{"formula": "Sc₄AuGa₃", "sg": "Pmm2", "xc": "ML-r2SCAN", "imaginary dielectric function ε2(633 nm)": 13.9}
{"formula": "Cd (0001) coating on VB (111) (CrB type)", "xc": "ML-r2SCAN+rVV10", "interfacial distance [Å]": 2.18}
{"formula": "Fm-3m RbF(100) on Fd-3m MgAl2O4(110)", "xc": "ML-r2SCAN+rVV10 with HSE06 band edges", "ΔEc (RbF relative to MgAl₂O₄) [eV]": -1.28}
{"formula": "LaRh₂PtB", "sg": "P4/mmm", "xc": "ML-r2SCAN", "lowest free-carrier plasma energy [eV]": 2.35}
{"formula": "Pt6In3Sb2B2", "sg": "P-62m", "xc": "ML-r2SCAN", "absorptance averaged over the solar spectrum in the opaque limit [%]": 41.1}
{"formula": "Ba₂PtO₄", "sg": "Pbam", "xc": "ML-r2SCAN with spin–orbit coupling", "spin-splitting parameter α of the valence band [eV Å]": 0.0000}
{"formula": "KPd₄CdB₂", "sg": "I-4m2", "xc": "ML-r2SCAN", "imaginary dielectric function ε2 (interband only) at 3 eV": 9.0}
{"formula": "AgNMo₂", "sg": "Cmmm", "xc": "ML-r2SCAN+rVV10", "reflectance at the dip [%]": 51.4}
{"formula": "Mg₂Tl₂AgPd", "sg": "P-6", "xc": "ML-r2SCAN", "imaginary dielectric function ε2 (interband only) at 2 eV": 15.9}
{"formula": "Rb₂TlFeSi₃O₁₀", "sg": "Pc", "xc": "ML-r2SCAN", "electron effective mass for density of states calculations [m_0]": 0.86}
{"formula": "Ba₁₁W₄O₂₃", "sg": "P1", "case": "native oxygen interstitial", "xc": "ML-r2SCAN with HSE06 band edges", "remark": "further charges may be stable", "(+/0) level's depth below the conduction band minimum [eV]": 3.50}
{"formula": "MoTc6Mg", "sg": "P4/mmm", "xc": "ML-r2SCAN", "absolute DOS spin polarization at EF [%]": 2.0}